Ni₅(PO₄)₄ in P1̄, No. 2 by ML-r²SCAN+U -> modulus of rigidity 48.2 GPa
SNGS in P1, No. 1 by ML-r²SCAN+rVV10 -> E_f -2.93 eV/atom
Ge–Sb–Te–S glass (12 at.% Ge, 13 at.% Sb, 39 at.% Te and 36 at.% S) by ML-r²SCAN+rVV10 (remark: a learned potential made the glass) -> formation energy per atom (E_form) -0.08 eV/atom
Mg3ScAl4S8 in Imm2 by ML-HSE06 -> estimated Eg 0.00 eV
AgZnAlO₃ in R3m, No. 160 by ML-HSE06 -> estimated Eg 2.44 eV
amorphous Si76Y24 oxynitride with 37% N by ML-HSE06 (remark: a learned potential made the glass) -> estimated energy gap including band tails 4.51 eV
Ca₅MgTe₆ in C2/m, No. 12, point defect Sr_Ca by ML-HSE06 (remark: further charges may be stable) -> (0/+) CTL above the VBM 0.01 eV
Pd₃RhTe₈ in C2/m, No. 12 by ML-r²SCAN, quasi-harmonic to first order -> r²SCAN orientation-averaged coefficient of linear thermal expansion at 300 K 12.6 ppm/K
HfV/a-HfO₂ gate stack, with 4.5 interfacial O atoms per nm² by ML-r2SCAN (remark: a learned potential made the glass) -> work of adhesion Wad for rigid separation 3.53 J/m^2
C₁₈H₁₂N₂O₄Zn in P1̄, No. 2 by ML-r2SCAN -> high-frequency dielectric constant ε∞ (r2SCAN) 3.13
CsSc₂ZrTe₂ in C2/m, No. 12, (1 1 1) surface by ML-r²SCAN+D4 -> workfunction 2.61 eV
Ba₅Ta₂₄SiO₆₆ in P1, No. 1 by ML-r2SCAN -> conduction-band effective mass 3.3 mₑ
monolayer PtSe2 on Sn(101) by ML-r²SCAN+rVV10 with HSE06 band edges (remark: this method failed a lab check) -> Ec − EF at the interface 0.73 eV
SnSe₂(0001)/InP(110) heterostructure by ML-r²SCAN+rVV10 with HSE06 band edges -> ΔEv (film relative to the substrate) -0.51 eV
amorphous Zn39In36W25 oxide by ML-r2SCAN (remark: a learned potential made the glass) -> total dielectric constant (electronic + ionic) 15.2
Sm₂GaCu₆O₁₂ in R3, No. 146, (112̄0) surface by ML-r2SCAN -> r2SCAN-calculated carbon adsorption energy ΔE_C 2.82 eV